Machine-learning estimates, not calculations

## diamond cubic Si (Fd-3m, No. 227), complex formed by a vanadium interstitial and a vacancy
ML-estimated DFT-HSE06 results
E_bind for neutral pair from neutral constituents (positive if bound): 3.05 eV

## rutile TiO2 (P42/mnm), Se on O's site next to Sr on Ti's site
ML-estimated DFT-HSE06 results
remark: shallow levels aren't counted
(+4/+2) thermodynamic transition level above the valence band edge: 0.69 eV

## HfO2 (Pca21), Se on O's site next to Si on Hf's site
ML-estimated DFT-HSE06 results
E_bind for (Se_O-Si_Hf)^{+6} formed from Se_O^{+4} + Si_Hf^{+1} + h⁺ (positive if bound): 3.14 eV

## alpha-quartz SiO2 (P3221), Fe on Si's site next to a vacancy of O
estimated DFT-HSE06 results
remark: shallow levels aren't counted
(+2/+1) thermodynamic transition level above the valence band edge: 0.07 eV

## rutile GeO2 (P42/mnm), interstitial Cl next to interstitial N
surrogate DFT-HSE06 results
E_bind for (Cl_i-N_i)^{+3} formed from Cl_i^{+1} + N_i^{+2} (positive if bound): -0.07 eV

## α-Al2O3, complex formed by a Cu interstitial and Cl at the O position (Cu_i–Cl_O)
estimated DFT-HSE06 results
remark: shallow levels aren't counted
(0/-2) thermodynamic transition level above the valence band edge: 8 eV

## 4H-SiC (P63mc, No. 186), complex formed by a Co interstitial and Co at the Si position (Co_i–Co_Si)
ML-estimated DFT-HSE06 results
remark: shallow levels aren't counted
(+1/0) thermodynamic transition level below the conduction band edge: 2.39 eV

## B4 ZnO, complex formed by Mo at the Zn position and Li at the Zn position (Mo_Zn–Li_Zn)
surrogate DFT-HSE06 results
E_bind for EF = Ev + Eg/2 (positive if bound): 1.05 eV

## wurtzite GaN (P63mc, No. 186), complex formed by a Cl interstitial and S at the N position (Cl_i–S_N)
surrogate DFT-HSE06 results
E_bind for n-type limit, EF = Ec (positive if bound): 0.58 eV

## tetragonal ZrO2, interstitial He diffusion, net charge 0
ML-DFT-r2SCAN results
migration barrier: 1.23 eV

## Ge-I, complex formed by a Sb substitutional and a C substitutional (Sb_Ge–C_Ge)
ML-predicted DFT-HSE06 results
E_bind for (C_Ge-Sb_Ge)^{0} formed from C_Ge^{0} + Sb_Ge^{+1} + e⁻ (positive if bound): 0.06 eV

## h-BN, complex formed by a vanadium interstitial and a F interstitial
ML-predicted DFT-HSE06 results
E_bind for (F_i-vanadium_i)^{0} formed from F_i^{-1} + vanadium_i^{+1} (positive if bound): 1.91 eV

## YOF (R-3m), Au migration by the interstitial mechanism, rhombohedral, charge -1
ML-DFT-r2SCAN results
migration barrier: 1.37 eV

## wurtzite AlN, complex formed by Zn at the Al position and Mn at the Al position (Zn_Al–Mn_Al)
ML-predicted DFT-HSE06 results
remark: shallow levels aren't counted
(+1/0) thermodynamic transition level above the valence band edge: 1.1 eV

## ordered Hf0.5Zr0.5O2 (Pc, No. 7), complex formed by La at the Hf position and Fe at the Hf position (La_Hf–Fe_Hf), alloy in an ordered configuration
ML-estimated DFT-HSE06 results
remark: shallow levels aren't counted
(-1/-2) thermodynamic transition level above the valence band edge: 1.43 eV

## zinc-blende GaAs (F-43m), Be on Ga's site next to interstitial F
ML-estimated DFT-HSE06 results
E_bind for neutral pair from neutral constituents (positive if bound): 1.03 eV